Predictions of a model fitted to DFT for materials that may not exist (not calculations).

Sr$_{2}$Os$_{7}$O$_{18}$ (space group P-1) / ML-PBEsol+U (remark: without LO-TO splitting) / highest optical phonon frequency at Γ 780 cm-1